Pnnm RuP2(101) on P63/mmc BN(0001); ML-r2SCAN+rVV10 with HSE06 band edges; band offset CBM(film) − CBM(substrate): -2.80 eV
RbKCdCl4 [P21/m]; ML-r2SCAN+rVV10 shifted to the HSE06 gap; refractive index at 589 nm: 1.66
As17P6Te3 [R-3c]; ML-r2SCAN+rVV10; net magnetization: 0.000 μB per atom
monoclinic Sc₄SbTe₂Se [P2/m]; ML-r2SCAN+rVV10; phonon free energy at 298 K: -30 meV/atom
monoclinic C₁₁H₁₃Sr₂O₅PZn [P2₁]; ML-r2SCAN+rVV10; elastic modulus c12: 18 GPa
interface of Ga₀.₅In₀.₅Sb with InAs, strained to AlSb (001); ML-HSE06 + SOC; estimated band gap of the second layer: 0.202 eV
rhombohedral Hf₄MnCo₄Ge₇C₃ [R3m]; ML-r²SCAN; imaginary dielectric function ε2 (interband only) at 1 eV: 29.0
rhombohedral LaGa₃O₆ [R3], neutral Ga-site vacancy, in the gallium-rich limit; ML-r²SCAN; net moment change: 1.00 Bohr magnetons